compound	space group	functional	birefringence at a wavelength of 589 nm
GeSn₂Te₃	P3m1	ML-r²SCAN shifted to the HSE06 gap + spin-orbit coupling	0.4
Sr4MgAl2Si3O14	P1	ML-r²SCAN shifted to the HSE06 gap	0.008
SrDyAgSe3	P21/m	ML-r²SCAN+rVV10 shifted to the HSE06 gap	0.10
Sr18Ga2Ge6H6N19Cl3	Iba2	ML-r²SCAN shifted to the HSE06 gap	0.03
Mg₄Se₆Sn	Cc	ML-r²SCAN+rVV10 shifted to the HSE06 gap	0.05
Ba₂Na₃PaTe₆	C2/m	ML-r²SCAN+rVV10 shifted to the HSE06 gap	0.15
CaBiSe2Cl	C2/m	ML-r²SCAN+rVV10 shifted to the HSE06 gap	0.6
AsK₄Rb₂Sb	P6̄m2	ML-r²SCAN+rVV10 shifted to the HSE06 gap	0.3